Predictions of a model fitted to DFT for possibly hypothetical materials (not first-principles results).

ML-r2SCAN+rVV10 run on SF4 (Fdd2) finished: bulk modulus = 10.4 GPa
ML-r²SCAN run on trigonal Cu2ZnIr2 (P-3m1) finished: estimated energy band gap = 0.00 eV